Formula, Space group, Theory, Single-crystal elastic constant C13 [GPa]
orthorhombic Sc3PdRh2, Pmma, ML-r²SCAN, 111
hexagonal LaNi2Co3, P6/mmm, ML-r²SCAN, 93
monoclinic WAs3O9, Cc, ML-r²SCAN+U, 23
tetragonal Cu8Pt, I4/mmm, ML-r²SCAN, 154
CrCoGe, P63/mmc, ML-r²SCAN, 79
orthorhombic NaTl2P3F22, Pmm2, ML-r²SCAN+rVV10, 18
SrCu2Mn6, P4/mmm, ML-r²SCAN, 42
trigonal SrMn2F6, P-31m, ML-r²SCAN, 54